# ML estimates for materials that may not exist (not first-principles results)

| compound | symmetry | case | theory | result |
|---|---|---|---|---|
| tetragonal Fe7In | I4/mmm | (0 0 1) face | ML-r²SCAN | DFT-r2SCAN adsorption energy of atomic oxygen -0.7 eV |
| rhombohedral CLa4PtSe2 | R-3m | (0001) face | ML-r²SCAN | DFT-r2SCAN adsorption energy of atomic hydrogen -0.9 eV |